Rough figures, taken from calculations and perturbed at random

| formula | symmetry | case | functional | remark | transition level ε(3-/4-) measured down from the CBM [eV] |
|---|---|---|---|---|---|
| monoclinic HfO2 | P21/c | Mg on Hf's site next to Ti on Hf's site | approximate hybrid DFT (HSE06) | Mg_Hf–Ti_Hf(-4) may not be converged | 0.11 |